Estimates, from a fitted model

ML-estimated bulk modulus [GPa]
Ba₃MoNb₀.₉₇Ru₀.₀₃O₈.₅ | 70
monoclinic CuAg₂F₄ (P2₁/c) | 57
Zn₁.₃₅V₀.₀₀₀₉S₀.₆₄₉₁ | 60
Tl0.92N0.08ScV2O8 | 97
GdPt₅ | 195
Tb₅NO₁₀ | 153
Mg₂GaTaN₄ | 146
WSi1.76Ge0.3 | 217
LaRu4Si12 | 168
CrFeO₄ | 70
Si₀.₈₁Cr₀.₁₉ | 147
hexagonal Fe₀.₈₇Cu₀.₁₃ (P6₃/mmc) | 141
NdRhPb | 95
Zr₂.₉₇B₀.₀₃Cu | 102
RbAs4F13 | 13.3
trigonal Ca(NaO)₂ (P3̄m1) | 72
SeBr₆O₂ | 9.5
Dy₂Se₂O₇ | 92
VOs₃ | 333
Ba0.74La0.26FeO2.833 | 141
SnO₃ | 91
Nb3.68Ge0.32 | 181
Mn(IS₃)₃ | 14.7
orthorhombic CoInSe₃ (Pnma) | 47.4
Ba₄GaCN₅ | 59
Lu0.85Ba0.15V6Sn6 | 119
InScO₃ | 181
Y₆Ge₅ | 80
Sr₂ZnO₂I₂ | 34.1
Cs₆Al₄O₉ | 58
La3FeO | 61
Ni₃W | 245